Wherever a method is named below, the value is a machine-learned estimate of what it would give, not a calculation or measurement. Some random noise has been added.

The ML-estimated HSE06 data give the pairing energy (isolated neutral defects minus neutral pair, positive if bound) for a single Mn atom replacing B with Sr on the B sublattice as its nearest neighbour in bulk hexagonal BN as 1.53 eV.
Q: What is the ML-estimated HSE06 association energy (energy released on pairing, with all species neutral) for a pair of adjacent defects in BAs comprising Hf at a site normally held by B and the As vacancy? A: 4.3 eV.
What does ML-estimated HSE06 give for the pair binding energy (neutral charge states, negative if unbound) of Cl on the O sublattice adjacent to W substituting for Ge in rutile GeO2? 2.2 eV.
The ML-estimated HSE06 result for the complex binding energy (sum of the two neutral formation energies minus that of the neutral pair) of the Ta-on-Si substitution with Fe at an interstitial site as its nearest neighbour in hafnon, HfSiO4 is 0.2 eV.
ML-estimated HSE06 | O on the S sublattice next to Pt on the Mo sublattice in monolayer MoS2 | neutral complex binding energy | 1.1 eV
The short answer is that the ML-estimated HSE06 association energy (energy released on pairing, with all species neutral) for C occupying one Si site immediately neighbouring an interstitial Hf atom in Si2N2O (Cmc21) is 3.2 eV.
Based on ML-estimated HSE06, the binding energy (neutral pair relative to its separate neutral parts, positive if bound) for quartz-type GeO2 containing Te substituting for O and an extra W atom between lattice sites as nearest neighbours is estimated at -1.1 eV.
Going by ML-estimated HSE06, the neutral-pair binding energy for a single vanadium interstitial immediately neighbouring the Bi_Ca substitutional defect in CaF2 (Fm-3m) should be 0.1 eV.
Applied to a pair of adjacent defects in CeO2 comprising the Nb_Ce substitutional defect and the O vacancy, ML-estimated HSE06 gives the complex binding energy (sum of the two neutral formation energies minus that of the neutral pair) as 1.1 eV.
Result for a complex of the As-on-O substitution and substitutional F on the O site at nearest-neighbour separation in Y2O3, ML-estimated HSE06 level, pair binding energy (energy of the isolated neutral defects minus that of the neutral pair): about 3.6 eV.
The defect binding energy (pair and separate parts all uncharged, positive means bound) for zinc-blende AlAs containing Pd on the Al sublattice and a single vanadium atom replacing Al as nearest neighbours, according to ML-estimated HSE06, is about 1.2 eV.
